| Formula | Symmetry | Functional | Remark | Predicted blueshift of the absorption onset from the bandgap [eV] |
|---|---|---|---|---|
| C1 N2 O2 Sm2 | P1, no. 1 | ML-r2SCAN shifted to the HSE06 gap | 4f levels left out | 0.30 |
| Cs3 Ga3 In3 P7 Te3 | P-1, no. 2 | ML-r2SCAN shifted to the HSE06 gap | - | 0.29 |
| O8 Te3 Zn1 | C2/c, no. 15 | ML-r2SCAN shifted to the HSE06 gap | - | 0.20 |
| Ba3 Pb1 S4 | Pmmm, no. 47 | ML-r2SCAN+rVV10 shifted to the HSE06 gap | - | 0.10 |
| Li1 Mg4 O12 V3 | I-42d, no. 122 | ML-r2SCAN shifted to the HSE06 gap | - | 0.06 |
| Br3 O10 Sc5 Te2 | C2/m, no. 12 | ML-r2SCAN shifted to the HSE06 gap | - | 0.18 |
| Cr1 N4 Nd1 Sc1 | P21/m, no. 11 | ML-r2SCAN shifted to the HSE06 gap | 4f levels left out | 0.30 |
| C28H28CuO14 | P-1 | ML-r2SCAN+rVV10 shifted to the HSE06 gap | - | 0.69 |
| CsRbU2S5 | P1 | ML-r2SCAN+rVV10 shifted to the HSE06 gap | - | 0.05 |
| C3S2Cl4 | P21/c | ML-r2SCAN+rVV10 shifted to the HSE06 gap | - | 0.07 |
| Cs2 Gd1 Sc1 Se4 | P-3m1, no. 164 | ML-r2SCAN+rVV10 shifted to the HSE06 gap | - | 0.46 |
| C8H12Br2N6O4 | C2/c, no. 15 | ML-r2SCAN+rVV10 shifted to the HSE06 gap | - | 0.08 |
| Be2 Ge2 K4 Sn1 | I4/m, no. 87 | ML-r2SCAN shifted to the HSE06 gap | - | 0.30 |
| As4 Ca1 Ga2 Mg2 | Cm, no. 8 | ML-r2SCAN shifted to the HSE06 gap | - | 0.25 |
| Br9 Cs3 Tl2 | P-3m1, no. 164 | ML-r2SCAN+rVV10 shifted to the HSE06 gap | - | 0.27 |
| ThCu2O4 | C2/c | ML-r2SCAN shifted to the HSE06 gap | - | 0.07 |